# Learned estimates of DFT results

When the YGa2/CdTe(001) contact is calculated with ML-r²SCAN with HSE06 band edges (remark: this method failed a lab check), the n-type Schottky barrier height is 0.2 eV.